Learned estimates of DFT results (not first-principles results):

[ML-r2SCAN+rVV10] Fr8OBr3F3 in No. 166: electron mass (in the ab plane) = 0.39 m_e
[ML-r²SCAN] Li5ReN4 in P-1, at 300 K: four phonon percent of heat carrying phonons scattering = 5.20